These calculated values have been blurred a little, so none is exact

{"formula": "monoclinic HfO2", "sg": "P2_1/c", "case": "Ti–F defect pair (Ti_Hf–F_i)", "xc": "approximate DFT-HSE06", "remark": "the host may rearrange around Ti_Hf–F_i(0); Ti_Hf–F_i can rearrange into a lower defect; the host may rearrange around F_i(0); F_i can rearrange into a lower defect", "binding energy (positive if they attract) (Ti_Hf(0) + F_i(0) → Ti_Hf–F_i(0)) [eV]": 0.04}